Learned estimates of DFT results (not simulated directly).

We ran ML-r²SCAN+SOC on Rb₂Ag₂ZrTe₄ (No. 21) and found that its conduction spin splitting is 0.0 meV.
When Pb5ZrTi4O15 (Cmm2) is calculated with ML-r²SCAN+SOC, the conduction spin splitting is 0.8 meV.
When CsSc(HPO₄)₂ (No. 14) is calculated with ML-r²SCAN+SOC, the conduction spin splitting is 0.0 meV.
When CuAgSbHO₄ (No. 2) is calculated with ML-r²SCAN+SOC, the conduction spin splitting is 0.0 meV.